Estimates, from a fitted model

The ML-estimated bandgap of Bi3Ba5 has a value of 0.20 eV.
Here we consider YbGe2 (ytterbium digermanide), which has an ML-estimated thermal conductivity of 26 W/mK.